| Crystal | Symmetry | Functional | B0 [GPa] |
|---|---|---|---|
| La3Mn2PtSn3 | No. 189 | ML-DFT (r2SCAN) | 71 |
| Lu10C9 | No. 166 | ML-DFT (r2SCAN) | 111 |
| CaZnRh2Ge2 | No. 164 | ML-DFT (r2SCAN) | 99 |
| Zn2InO4 | P-1 | ML-DFT (r2SCAN) | 127 |
| Tl2LaCl5 | No. 62 | ML-DFT (r2SCAN) | 24 |
| IrFeB4 | Pbam | ML-DFT-PBEsol | 310 |
| BaPt3Ga2 | No. 191 | ML-DFT (LDA) | 149 |
| HfFe3Al2 | No. 164 | ML-DFT (r2SCAN) | 121 |